Q: What does ML-r²SCAN+rVV10 give for a tetragonal ZrS (001)/orthorhombic BaSiN2 (010) junction (remark: this method failed a lab check)?
A: The work of separation is 0.40 J/m².

Q: What does ML-r²SCAN+rVV10 give for a cubic PbF2 (111)/CeS2 (0001) (P-3m1) junction (remark: this method failed a lab check)?
A: The work of separation is 0.32 J/m².

Task: estimate the ML-r²SCAN+rVV10 result for a rhombohedral Ba3Nb2O8 (01-12)/cubic NiAl (110) junction (remark: this method failed a lab check).
Answer: work of separation 1.09 J/m²

Task: estimate the ML-r²SCAN+rVV10 result for a tetragonal NbP (001)/cubic Nb (110) junction (remark: this method failed a lab check).
Answer: work of separation 4.73 J/m²

Q: What does ML-r²SCAN+rVV10 give for a rhombohedral Bi2Se3 (0001)/orthorhombic AlGaN2 (010) [wurtzite (10-10)] junction (remark: this method failed a lab check)?
A: The work of separation is 0.46 J/m².

Q: What does ML-r²SCAN+rVV10 give for an orthorhombic Cr3C2 (001)/orthorhombic BaZnF4 (010) junction (remark: this method failed a lab check)?
A: The work of separation is 0.82 J/m².

Task: estimate the ML-r²SCAN+rVV10 result for a hexagonal Hf (10-10)/TiO2 (110) (P42/mnm) junction, fit 2 (remark: this method failed a lab check).
Answer: work of separation 3.19 J/m²

Q: What does ML-r²SCAN+rVV10 give for a rhombohedral NaTlO2 (10-14)/cubic PbS (110) junction, fit 2 (remark: this method failed a lab check)?
A: The work of separation is 0.61 J/m².

Task: estimate the ML-r²SCAN+rVV10 result for Fm-3m Ag(111) on C2/c LiTa3O8(110) (remark: this method failed a lab check).
Answer: work of separation 0.52 J/m²

Task: estimate the ML-r²SCAN+rVV10 result for F-43m ZnSe(100) on Pa-3 CuS2(100) (remark: this method failed a lab check).
Answer: work of separation 0.69 J/m²

Task: estimate the ML-r²SCAN+rVV10 result for C2221 Y3TaO7(010) on Pbam PbZrO3(100) (remark: this method failed a lab check).
Answer: work of separation 1.32 J/m²

Q: What does ML-r²SCAN+rVV10 give for C2/c Ta6S(001) on Cmcm Ta3N5(110) (remark: this method failed a lab check)?
A: The work of separation is 3.40 J/m².

Q: What does ML-r²SCAN+rVV10 give for a tetragonal CuBSe2 (101)/tetragonal CuInSe2 (101) junction, fit 2 (remark: this method failed a lab check)?
A: The work of separation is 0.80 J/m².

Q: What does ML-r²SCAN+rVV10 give for Ibam SiS2(100) on R3m InGaZnO4(11-20) (remark: this method failed a lab check)?
A: The work of separation is 0.29 J/m².

Q: What does ML-r²SCAN+rVV10 give for a tetragonal TmOI (001)/trigonal Ba5Ta4O15 (0001) junction (remark: this method failed a lab check)?
A: The work of separation is 0.30 J/m².

Q: What does ML-r²SCAN+rVV10 give for a cubic ThTe (100)/orthorhombic AgCuS (010) junction (remark: this method failed a lab check)?
A: The work of separation is 3.26 J/m².

Task: estimate the ML-r²SCAN+rVV10 result for a tetragonal In (101)/cubic Th (111) junction (remark: this method failed a lab check).
Answer: work of separation 2.03 J/m²

Task: estimate the ML-r²SCAN+rVV10 result for a cubic LaPd3 (100)/rhombohedral La (01-15) junction (remark: this method failed a lab check).
Answer: work of separation 3.68 J/m²

Q: What does ML-r²SCAN+rVV10 give for I4/mmm WSi2(001) on Pnma Sr3GeO(010) (remark: this method failed a lab check)?
A: The work of separation is 1.58 J/m².

Task: estimate the ML-r²SCAN+rVV10 result for Pnnm Zr2S(010) on Pmc21 AlGaN2(100) [wurtzite (11-20)] (remark: this method failed a lab check).
Answer: work of separation 2.71 J/m²

Q: What does ML-r²SCAN+rVV10 give for a tetragonal BaMoO4 (001)/tetragonal PbF4 (001) junction (remark: this method failed a lab check)?
A: The work of separation is 0.56 J/m².

Q: What does ML-r²SCAN+rVV10 give for an orthorhombic TiGe2 (010)/TaN (10-10) (P-62m) junction (remark: this method failed a lab check)?
A: The work of separation is 3.14 J/m².

Q: What does ML-r²SCAN+rVV10 give for a cubic CoSi (110)/tetragonal CaMoO4 (001) junction (remark: this method failed a lab check)?
A: The work of separation is 0.70 J/m².

Task: estimate the ML-r²SCAN+rVV10 result for Pm-3m LuMg(100) on Pm-3m ScPt(111) (remark: this method failed a lab check).
Answer: work of separation 3.18 J/m²